Machine-learning estimates, not calculations

## Imma BaAg$_2$(112)/F-43m NbRuSb(110) interface
surrogate r2SCAN+rVV10 results
remark: this method failed a lab check: work of separation
ideal work of separation: 1.84 J m⁻²

## P4$_2$/mnm TaO$_2$(100)/Cmcm ZrSi(001) interface
surrogate r2SCAN+rVV10 results
ideal work of separation: 2.12 J m⁻²

## P-3m1 PtSe2(0001) on Pm-3m BaMoO3(111)
surrogate r2SCAN+rVV10 results
ideal work of separation: 1.71 J m⁻²

## P-6m2 NbN(10-11)/Fd-3m LaMg$_2$(111) interface
surrogate r2SCAN+rVV10 results
ideal work of separation: 2.54 J m⁻²